{"formula": "Eu3In3B2O12", "sg": "P21", "xc": "ML-DFT-r2SCAN", "log moment slope with log volume": 0.1}
{"formula": "monoclinic CaMn2O4", "sg": "C2/m", "xc": "ML-r2SCAN+U", "log moment slope with log volume": 0.2}
{"formula": "Mn2TiN", "sg": "Cmcm", "xc": "ML-DFT-r2SCAN", "log moment slope with log volume": 1.3}
{"formula": "triclinic VOF2", "sg": "P1", "xc": "ML-r2SCAN+U", "log moment slope with log volume": 0.1}
{"formula": "tetragonal MnPd9Cu2", "sg": "P4/mmm", "xc": "ML-DFT-r2SCAN", "log moment slope with log volume": 0.4}
{"formula": "tetragonal W5VFe4", "sg": "P4/mmm", "xc": "ML-DFT-r2SCAN", "log moment slope with log volume": 1.7}
{"formula": "monoclinic Cu5In", "sg": "C2/m", "xc": "ML-DFT-r2SCAN", "log moment slope with log volume": 1.5}
{"formula": "tetragonal Bi2NiO4", "sg": "I4/mmm", "xc": "ML-DFT-r2SCAN", "log moment slope with log volume": 0.2}